## junction between In0.375Ga0.625As0.8125Sb0.1875 and ZnSe, coherently strained to (001)-oriented InAs
ML-HSE06 + spin-orbit coupling results
remark: this method failed a lab check
hole barrier from the first layer into the second: 0.83 eV

## junction between Ga0.5In0.5As and Al0.25In0.75As, coherently strained to (001)-oriented GaP
ML-HSE06 + spin-orbit coupling results
remark: this method failed a lab check
hole barrier from the first layer into the second: 0.07 eV

## junction between InP and Ga0.3125Al0.6875Sb, coherently strained to (001)-oriented InAs
ML-HSE06 + spin-orbit coupling results
remark: this method failed a lab check
hole barrier from the first layer into the second: -0.63 eV

## junction between Al0.6875In0.3125P and Al0.1875Ga0.8125As0.3125P0.6875, coherently strained to (001)-oriented GaAs
ML-HSE06 + spin-orbit coupling results
remark: this method failed a lab check
hole barrier from the first layer into the second: -0.51 eV

## junction between Mg0.875Cd0.125Se and GaSb0.75P0.25, coherently strained to (001)-oriented AlAs0.625Sb0.375
ML-HSE06 + spin-orbit coupling results
remark: this method failed a lab check
hole barrier from the first layer into the second: -2.18 eV

## In0.1875Ga0.8125As/GaAs0.8125P0.1875 on InP(110)
ML-HSE06 + spin-orbit coupling results
remark: this method failed a lab check
hole barrier from the first layer into the second: -0.01 eV

## junction between Ga0.25In0.75As and Al0.375Ga0.625P0.9375Sb0.0625, coherently strained to (001)-oriented In0.875Al0.125As
ML-HSE06 + spin-orbit coupling results
remark: this method failed a lab check
hole barrier from the first layer into the second: -0.03 eV

## junction between Ga0.5In0.5P and ZnTe0.25Se0.75, coherently strained to (110)-oriented InP
ML-HSE06 + spin-orbit coupling results
remark: this method failed a lab check
hole barrier from the first layer into the second: 0.20 eV

## In0.4375Ga0.5625As0.625P0.375/GaAs0.5P0.5 on GaP(110)
ML-HSE06 + spin-orbit coupling results
remark: this method failed a lab check
hole barrier from the first layer into the second: 0.34 eV

## junction between GaSb0.5As0.5 and Mg0.5Zn0.5Te, coherently strained to (001)-oriented AlAs0.25Sb0.75
ML-HSE06 + spin-orbit coupling results
remark: this method failed a lab check
hole barrier from the first layer into the second: 0.81 eV

## junction between In0.125Ga0.875As0.375P0.625 and Ga0.6875Al0.3125P, coherently strained to (110)-oriented GaP
ML-HSE06 + spin-orbit coupling results
remark: this method failed a lab check
hole barrier from the first layer into the second: 0.62 eV

## junction between Si and GaAs0.0625P0.8125Sb0.125, coherently strained to (001)-oriented Ge
ML-HSE06 + spin-orbit coupling results
remark: this method failed a lab check
hole barrier from the first layer into the second: -0.05 eV

## junction between MgTe0.9375S0.0625 and CdTe0.875S0.125, coherently strained to (001)-oriented CdTe
ML-HSE06 + spin-orbit coupling results
remark: this method failed a lab check
hole barrier from the first layer into the second: -0.56 eV

## junction between InP0.4375As0.5625 and AlAs, coherently strained to (001)-oriented AlP0.8125Sb0.1875
ML-HSE06 + spin-orbit coupling results
remark: this method failed a lab check
hole barrier from the first layer into the second: 0.67 eV

## In0.625Al0.375As/CdS on GaAs(001)
ML-HSE06 + spin-orbit coupling results
remark: this method failed a lab check
hole barrier from the first layer into the second: 1.38 eV

## In0.6875Al0.3125P/In0.625Al0.375As0.875P0.125 on GaAs(001)
ML-HSE06 + spin-orbit coupling results
remark: this method failed a lab check
hole barrier from the first layer into the second: -0.52 eV

## junction between Zn0.1875Cd0.8125Se0.5625Te0.4375 and In0.3125Al0.625Ga0.0625Sb, coherently strained to (001)-oriented In0.625Ga0.375As0.4375P0.5625
ML-HSE06 + spin-orbit coupling results
remark: this method failed a lab check
hole barrier from the first layer into the second: -0.99 eV

## junction between Al0.375In0.625As and Al0.5625In0.4375As, coherently strained to (001)-oriented GaSb
ML-HSE06 + spin-orbit coupling results
remark: this method failed a lab check
hole barrier from the first layer into the second: 0.03 eV

## junction between Ga0.875Al0.125Sb and AlSb0.8125As0.1875, coherently strained to (001)-oriented GaSb
ML-HSE06 + spin-orbit coupling results
remark: this method failed a lab check
hole barrier from the first layer into the second: 0.48 eV

## junction between GaAs and Mg0.75Zn0.25S, coherently strained to (001)-oriented GaAs
ML-HSE06 + spin-orbit coupling results
remark: this method failed a lab check
hole barrier from the first layer into the second: 2.26 eV

## Zn0.875Cd0.125Te/In0.125Ga0.875As0.0625Sb0.9375 on ZnTe(110)
ML-HSE06 + spin-orbit coupling results
remark: this method failed a lab check
hole barrier from the first layer into the second: -0.75 eV

## junction between In0.375Ga0.625P0.3125Sb0.6875 and InAs0.25P0.625Sb0.125, coherently strained to (110)-oriented InAs
ML-HSE06 + spin-orbit coupling results
remark: this method failed a lab check
hole barrier from the first layer into the second: 0.47 eV

## junction between InAs and In0.4375Ga0.5625As0.3125Sb0.6875, coherently strained to (001)-oriented InP0.1875Sb0.8125
ML-HSE06 + spin-orbit coupling results
remark: this method failed a lab check
hole barrier from the first layer into the second: -0.33 eV

## junction between InAs and AlP0.125As0.875, coherently strained to (001)-oriented GaAs
ML-HSE06 + spin-orbit coupling results
remark: this method failed a lab check
hole barrier from the first layer into the second: 0.94 eV